Estimates, from a fitted model

Similarly, the ML-estimated mean atomic volume of ThCo2 is 16.20 Å³/atom.